Estimated by a model fitted to DFT

formula & space group & case & method & remark & result \\
\hline
ceria (CeO2) & Fm-3m & Cu on Ce's site next to Ta on Ce's site & ML-estimated hybrid DFT (HSE06) & - & binding energy E$_{b}$ (> 0 is attractive) for $\mathrm{Cu_{Ce}}$[-2] + $\mathrm{Ta_{Ce}}$[+1] ⇌ ($\mathrm{Cu_{Ce}}$-$\mathrm{Ta_{Ce}}$)[-1] 0.79 eV \\
2H-WSe$_{2}$ & - & $\mathrm{O_{i}}$-$\mathrm{Be_{W}}$ complex & ML-predicted hybrid DFT (HSE06) & shallow levels aren't counted & (-1/-2) thermodynamic transition level above the valence band edge 0.8 eV \\
zinc-blende AlAs & F-43m & S on As's site next to interstitial vanadium (V, which isn't a vacancy) & ML-estimated hybrid DFT (HSE06) & - & binding energy E$_{b}$ (> 0 is attractive) for E$_{F}$ = E$_{v}$ + E$_{g}$/2 -0.27 eV \\
sphalerite ZnTe & - & $\mathrm{O_{i}}$-$\mathrm{Mn_{i}}$ complex & estimated hybrid DFT (HSE06) & - & binding energy E$_{b}$ (> 0 is attractive) for $\mathrm{Mn_{i}}$[+2] + $\mathrm{O_{i}}$[0] ⇌ ($\mathrm{Mn_{i}}$-$\mathrm{O_{i}}$)[+2] 0.33 eV \\
baddeleyite-type HfO$_{2}$ & - & $\mathrm{Fe_{i}}$-$\mathrm{Al_{Hf}}$ complex & ML-predicted hybrid DFT (HSE06) & shallow levels aren't counted & (0/-1) thermodynamic transition level above the valence band edge 4.03 eV \\
C & Fd-3m & Pt on C's site next to interstitial H & surrogate hybrid DFT (HSE06) & shallow levels aren't counted & (-1/-2) thermodynamic transition level above the valence band edge 5.07 eV \\
4H-SiC & - & $\mathrm{V_{Si}}$-mediated $\mathrm{I_{Si}}$ diffusion, charge state -2 & ML-estimated DFT (r2SCAN) & - & migration barrier 3.93 eV \\
diamond cubic Si & - & $\mathrm{Ni_{i}}$-$\mathrm{Co_{i}}$ complex & estimated hybrid DFT (HSE06) & - & binding energy E$_{b}$ (> 0 is attractive) for $\mathrm{Co_{i}}$[+1] + $\mathrm{Ni_{i}}$[0] ⇌ ($\mathrm{Co_{i}}$-$\mathrm{Ni_{i}}$)[+1] 0.11 eV \\
Y2O3 & Ia-3 & I migration by the vacancy mechanism, bixbyite, on O's site, paired with a vacancy of O, charge +1 & surrogate DFT (r2SCAN) & - & migration barrier 2.73 eV \\
wurtzite ZnO & - & $\mathrm{Cu_{i}}$-$\mathrm{Cl_{O}}$ complex & surrogate hybrid DFT (HSE06) & - & binding energy E$_{b}$ (> 0 is attractive) for $\mathrm{Cl_{O}}$[+1] + $\mathrm{Cu_{i}}$[+1] ⇌ ($\mathrm{Cl_{O}}$-$\mathrm{Cu_{i}}$)[+2] -0.44 eV \\
h-BN & P63/mmc & Mg on B's site next to Zn on B's site & surrogate hybrid DFT (HSE06) & - & binding energy E$_{b}$ (> 0 is attractive) for $\mathrm{Mg_{B}}$[0] + $\mathrm{Zn_{B}}$[-1] ⇌ ($\mathrm{Mg_{B}}$-$\mathrm{Zn_{B}}$)[-1] 0.71 eV \\
monoclinic InGaZnO$_{4}$ & No. 10 & $\mathrm{Se_{O}}$-$\mathrm{Be_{Ga}}$ complex, ordered alloy phase & ML-hybrid DFT (HSE06) & - & binding energy E$_{b}$ (> 0 is attractive) for neutral defects 1.31 eV \\
zinc-blende InP & F-43m & vacancy of In next to interstitial N & estimated hybrid DFT (HSE06) & - & binding energy E$_{b}$ (> 0 is attractive) for $\mathrm{V_{In}}$[-1] + $\mathrm{N_{i}}$[0] ⇌ ($\mathrm{V_{In}}$-$\mathrm{N_{i}}$)[-1] 1.91 eV \\
GaN & P63mc & Ti migration by the interstitial mechanism, wurtzite, charge 0 & ML-estimated DFT (r2SCAN) & - & migration barrier 1.77 eV \\
hexagonal La$_{2}$O$_{3}$ & - & Pd interstitial migration, charge state +1 & surrogate DFT (r2SCAN) & - & migration barrier 0.71 eV \\
α-Al$_{2}$O$_{3}$ & No. 167 & $\mathrm{Cu_{i}}$-$\mathrm{Ta_{Al}}$ complex & ML-hybrid DFT (HSE06) & shallow levels aren't counted & (+5/+4) thermodynamic transition level above the valence band edge 0.12 eV \\
m-ZrO$_{2}$ & - & $\mathrm{W_{Zr}}$-$\mathrm{Cl_{O}}$ complex & ML-estimated hybrid DFT (HSE06) & - & binding energy E$_{b}$ (> 0 is attractive) for neutral defects 0.87 eV \\
Cu2O & Pn-3m & N on O's site next to Sr on Cu's site & ML-estimated hybrid DFT (HSE06) & shallow levels aren't counted & (+1/0) thermodynamic transition level above the valence band edge 0.18 eV \\
α-quartz SiO$_{2}$ & - & Pt interstitial migration, charge state +1 & ML-DFT (r2SCAN) & - & migration barrier 0.6 eV \\
wurtzite BeO & - & $\mathrm{V_{O}}$-mediated $\mathrm{F_{O}}$ diffusion, charge state +3 & surrogate DFT (r2SCAN) & - & migration barrier 2.03 eV \\
rutile GeO$_{2}$ & - & $\mathrm{Sr_{Ge}}$-$\mathrm{N_{O}}$ complex & ML-hybrid DFT (HSE06) & shallow levels aren't counted & (+4/+3) thermodynamic transition level above the valence band edge 0.44 eV \\
β-Ga2O3 & C2/m & interstitial H next to interstitial Mn & ML-estimated hybrid DFT (HSE06) & - & binding energy E$_{b}$ (> 0 is attractive) for n-type limit, E$_{F}$ = E$_{c}$ 0.23 eV \\
wurtzite AlN & P63mc & Re on Al's site next to Sc on Al's site & ML-predicted hybrid DFT (HSE06) & shallow levels aren't counted & (+1/0) thermodynamic transition level below the conduction band edge 2.38 eV \\
zinc-blende ZnS & - & Al interstitial migration, charge state +1 & ML-estimated DFT (r2SCAN) & - & migration barrier 1.04 eV \\
zinc-blende GaAs & - & $\mathrm{V_{Ga}}$-$\mathrm{Ti_{Ga}}$ complex & ML-predicted hybrid DFT (HSE06) & - & binding energy E$_{b}$ (> 0 is attractive) for $\mathrm{Ti_{Ga}}$[+1] + $\mathrm{V_{Ga}}$[-2] ⇌ ($\mathrm{Ti_{Ga}}$-$\mathrm{V_{Ga}}$)[-1] 0.81 eV \\
diamond-cubic Ge & No. 227 & $\mathrm{P_{Ge}}$-$\mathrm{F_{Ge}}$ complex & ML-predicted hybrid DFT (HSE06) & - & binding energy E$_{b}$ (> 0 is attractive) for $\mathrm{F_{Ge}}$[-1] + $\mathrm{P_{Ge}}$[+1] + e⁻ ⇌ ($\mathrm{F_{Ge}}$-$\mathrm{P_{Ge}}$)[-1] 1.34 eV \\
orthorhombic NiSi & - & $\mathrm{V_{Si}}$-mediated $\mathrm{O_{Si}}$ diffusion & ML-estimated DFT (r2SCAN) & - & migration barrier 1.8 eV \\
zinc-blende GaP & F-43m & S on P's site next to Se on P's site & ML-predicted hybrid DFT (HSE06) & - & binding energy E$_{b}$ (> 0 is attractive) for n-type limit, E$_{F}$ = E$_{c}$ -0.23 eV \\
monoclinic HfZrO$_{4}$ & No. 7 & $\mathrm{Mg_{Hf}}$-$\mathrm{Ca_{Zr}}$ complex, ordered alloy phase & surrogate hybrid DFT (HSE06) & shallow levels aren't counted & (+1/0) thermodynamic transition level above the valence band edge 0.69 eV \\
rutile SnO$_{2}$ & No. 136 & $\mathrm{Ta_{Sn}}$-$\mathrm{Si_{Sn}}$ complex & surrogate hybrid DFT (HSE06) & - & binding energy E$_{b}$ (> 0 is attractive) for $\mathrm{Si_{Sn}}$[0] + $\mathrm{Ta_{Sn}}$[+1] ⇌ ($\mathrm{Si_{Sn}}$-$\mathrm{Ta_{Sn}}$)[+1] 0.21 eV \\
cubic Sc2O3 & Ia-3 & interstitial Cr next to interstitial Mn & ML-estimated hybrid DFT (HSE06) & shallow levels aren't counted & (+2/+1) thermodynamic transition level above the valence band edge 3.47 eV \\
fluorite-type CaF$_{2}$ & - & Be interstitial migration, charge state +2 & ML-estimated DFT (r2SCAN) & - & migration barrier 0.97 eV \\